a (201)-oriented Pd$_5$AgSi surface (space group #123) was studied in ML-DFT-r2SCAN, where its work function equals 4.80 eV. a (100)-oriented Ca$_4$Pd$_2$O surface (space group #129) was studied in ML-DFT-r2SCAN, where its work function equals 2.60 eV.